# Predictions of a model fitted to DFT for real and hypothetical materials

Crystal, Method, Remark, Interface separation energy [J/m2]
V(110)/Ta3N5(011) interface, ML-r²SCAN+rVV10, this method failed a lab check, 3.40